Pt3Fe2 [I4/mmm], (001) surface; ML-r²SCAN; work function 5.09 eV
Sc3Cu4Si4 [Immm, #71], (100) surface; ML-r²SCAN; work function 4.36 eV
ErCu2Si2 [I4/mmm, #139], (321) surface; ML-r²SCAN; work function 3.97 eV
Cs4Sc14Te21 [C2/m, #12], (001) surface; ML-r²SCAN+rVV10; work function 1.41 eV